Surrogate-model predictions

We ran estimated HSE06 on the Hf_Al-Cr_i pair in alpha-Al2O3 (space group R-3c) (remark: shallow levels aren't counted) and found that its transition level above valence band (+2/+1) is 4.27 eV. When substitutional Lu on the Al site next to Sb at a site normally held by Al in wurtzite AlN (space group P63mc) is calculated with ML-estimated HSE06 (remark: shallow levels aren't counted), the transition level for +2/0 relative to the VBM is 3.5 eV. When F on C's site next to Ga on C's site in 4H-SiC (space group P63mc) is calculated with ML-estimated HSE06 (remark: shallow levels aren't counted), the thermodynamic +1/0 level above the valence band is 1.38 eV. We ran surrogate HSE06 on Mo in place of one Ga atom paired with Si in place of one As atom in zinc-blende GaAs (remark: shallow levels aren't counted) and found that its transition level above valence band (+1/0) is 0.55 eV. When Mn at an interstitial site immediately neighbouring substitutional W on the C site in diamond is calculated with surrogate HSE06 (remark: shallow levels aren't counted), the E(0/-1) − E_VBM is 4.51 eV. We ran ML-estimated HSE06 on the O_i defect and K at a site normally held by Hf side by side in monoclinic HfO2 (remark: shallow levels aren't counted) and found that its transition level for -3/-5 relative to the VBM is 3.14 eV. When a complex of beryllium in place of one hafnium atom and substitutional gallium on the hafnium sublattice in Hf0.5Zr0.5O2 in hafnia's polar orthorhombic form, with Hf and Zr in alternate (001) planes is calculated with estimated HSE06 (remark: shallow levels aren't counted), the ε(0/-1) − E_V is 1.07 eV. We ran ML-estimated HSE06 on an extra Li atom between lattice sites in the first coordination shell of the Li interstitial in diamond cubic Si (remark: shallow levels aren't counted) and found that its transition level above valence band (+2/0) is 0.96 eV.